# Predictions of a model fitted to DFT for real and hypothetical materials

Calculations on rhombohedral As2 Cs2 Hg1 K2 (R-3m, rhombohedral) with ML-r2SCAN+rVV10 yield an effective mass of holes of 1.77 m0.

With ML-r²SCAN, we obtain for Ni2Al2SiTe2 (P21/m) a ΔHf of -0.43 eV per atom.

Calculations on an Y(0001) coating on Zr-ended ZrB2(0001) with ML-r2SCAN+rVV10 (remark: this method failed a lab check) yield an ideal work of separation (W_sep) of 2.97 J m⁻².

Calculations on vacancy-mediated Mg self-diffusion in monoclinic Mg7 Mn1 O10 V2 (C2/m, monoclinic) (ion charge: 2, path: the easiest) with ML-r2SCAN+U on a learned potential's paths yield an activation energy for migration of 1.77 eV.

Calculations on amorphous aluminum indium oxide (Al0.52In0.48O1.5) with ML-r²SCAN (remark: a learned potential made the glass) yield a static k value of 12.1.

Calculations on a-Ge–As–Te–Se (38 at.% Ge, 14 at.% As, 22 at.% Te and 26 at.% Se) with ML-r2SCAN+rVV10 (remark: a learned potential made the glass) yield a volumetric mass density of 4.96 g cm⁻³.

Calculations on orthorhombic Bi1 La5 Pt2 Si3 (Pnma, orthorhombic) with ML-r²SCAN yield an electron-phonon resistivity at 300 K of 163 micro-ohm cm.

Calculations on the (0001) surface plane of rhombohedral Hf3 Ru5 Ti1 Y1 (R3m, rhombohedral) with ML-r²SCAN yield an electron work function of 2.82 eV.